Crystal; Space group; Case; Functional; Remark; (0/+1) defect level above the top of the valence band [eV]
SrGeO3; C2/c; K on Sr's site; ML-DD-RSH-CAM; further charges may be stable; 1.31
Bi2NiS5; C2/m, No. 12; manganese incorporated on the bismuth sublattice; ML-DD-RSH-CAM; further charges may be stable; 0.05
Ba3Y2O6; I4/mmm; Zr on Y's site; ML-hybrid DFT (HSE06); further charges may be stable; 3.61
RaMgO2; Cmcm, No. 63; radium-on-magnesium antisite; ML-DD-RSH-CAM; further charges may be stable; 1.73
BaMg2As2; P-3m1, No. 164; tellurium incorporated on the arsenic sublattice; ML-hybrid DFT (HSE06); further charges may be stable; 1.69
Sr2AlRe3O14; P6_3/m, No. 176; bromine incorporated on the oxygen sublattice; ML-r2SCAN with HSE06 band edges; further charges may be stable; 3.35
Ta2MoO8; P1, No. 1; native oxygen interstitial; ML-r2SCAN with HSE06 band edges; further charges may be stable; 1.70
BAsS4; I222, No. 23; bromine incorporated on the sulfur sublattice; ML-hybrid DFT (HSE06); further charges may be stable; 1.16
MgGa2GeP4; I-42m, No. 121; gallium vacancy; ML-hybrid DFT (HSE06); further charges may be stable; 1.02
In2GeSe5; Pc, No. 7; vanadium incorporated on the germanium sublattice; ML-r2SCAN+rVV10 with HSE06 band edges; further charges may be stable; 0.44
Ba3Al2F12; Pnnm, No. 58; titanium incorporated on the aluminum sublattice; ML-hybrid DFT (HSE06); further charges may be stable; 4.29
Lu2Sn2O7; Fd-3m; Zr on Lu's site; ML-r2SCAN with HSE06 band edges; further charges may be stable; 4.07